ML estimates (not first-principles results)

## film of P-3m1 Sm2O2S(0001) on P63mc GaN(10-10)
ML-r2SCAN+rVV10 results
remark: this method failed a lab check
ideal work of separation: 1.45 J/m²

## film of F-43m BP(110) on P4mm PbTiO3(100)
ML-r2SCAN+rVV10 results
remark: this method failed a lab check
ideal work of separation: 1.09 J/m²